PbSr(SeO4)2 in R-3
functional: ML-r2SCAN+U shifted to the HSE06 gap
refractive index at long wavelengths: 1.84

Bi3Te2SeIBr2 in C2
functional: ML-r2SCAN+rVV10 shifted to the HSE06 gap
refractive index at long wavelengths: 3.17

TlPdHfF7 in P-1
functional: ML-r2SCAN shifted to the HSE06 gap
refractive index at long wavelengths: 1.66

CsK3Y4Cd8F32 in Pc
functional: ML-r2SCAN shifted to the HSE06 gap
refractive index at long wavelengths: 1.502

GaSbTe3 in P21/c
functional: ML-r2SCAN+rVV10 shifted to the HSE06 gap
refractive index at long wavelengths: 3.60

Zn3Bi5BPt3S14 in R-3m
functional: ML-r2SCAN shifted to the HSE06 gap + SOC
refractive index at long wavelengths: 3.52

FrPaAgH2Cl13 in Pmm2
functional: ML-r2SCAN+rVV10 shifted to the HSE06 gap
refractive index at long wavelengths: 1.81

Mg2SnTe4 in P21/c
functional: ML-r2SCAN+rVV10 shifted to the HSE06 gap
refractive index at long wavelengths: 2.74

Mn3PaO6 in P1
functional: ML-r2SCAN+U shifted to the HSE06 gap
refractive index at long wavelengths: 2.21

Na4MgMn3Mo4F24 in P-31c
functional: ML-r2SCAN+U shifted to the HSE06 gap
refractive index at long wavelengths: 1.495

PdSCl2 in P-1
functional: ML-r2SCAN+rVV10 shifted to the HSE06 gap
refractive index at long wavelengths: 2.45

Li6Zn3N4 in P3m1
functional: ML-r2SCAN shifted to the HSE06 gap
refractive index at long wavelengths: 2.35